Surrogate-model predictions

With surrogate HSE06, we obtain for a complex of an O_Si substitution and Sb on the Si site in c-Si a binding energy for E_F pinned at the conduction band's bottom of 1.58 eV.
With surrogate HSE06, we obtain for the first-neighbour pair formed by the Be_Al substitutional defect and one C atom in place of a host La atom in rhombohedral LaAlO3 (R-3c) a complex binding energy, Be_Al(-1) + C_La(+1) → Be_Al–C_La(0) of 0.61 eV.